Estimates, from a fitted model

Columns: ML-estimated refractive index; ML-estimated Debye temperature [K]; ML-estimated indentation hardness [GPa]
Sr2EuBi2Se4F4, 2.50 215 1.90
Mg0.0315Zn0.0035Zr0.035Al0.93N, 2.16 878 17.2
K2Ni2W3O12 (space group P213), 1.86 311 5.2
KH2AsS4, 1.98 212 1.02
BiIO5H2, 2.05 234 1.88
KNaPrTaO5 (space group P4/nmm), 1.86 355 5.7
Sc2Se3, 3.10 297 3.46
BiGeIN2 (space group I4/mmm), 2.97 217 2.67
AlTlGeO4, 1.81 310 4.90
Rb2Te3O7, 1.87 209 2.03
BaCs3F11Mg3, 1.46 292 2.02
PbIn6SeTe9, 3.21 155 1.27
SrGeF6, 1.43 292 2.42
Ba2NbRhO6 (space group P21/c), 2.49 448 11.0
EuFe(GeO3)2, 1.95 398 7.0
GaBrO (space group P4/nmm), 1.90 236 2.77
Cd0.152Ca0.228Sr0.31Ba0.31F2, 1.47 333 2.03
GeH8N2Cl6, 1.64 243 0.83
Cs7Y3Pt6Se8S6, 2.47 160 1.98
Sm2ZnCl2O9, 1.70 321 3.22
Ba3Be2Cd2Te7, 2.76 179 1.91
AsPbBrO2, 2.29 202 1.24
Y4ScNbO10, 2.06 512 9.0
MnFe2Sb2(AsO4)6, 1.84 395 5.3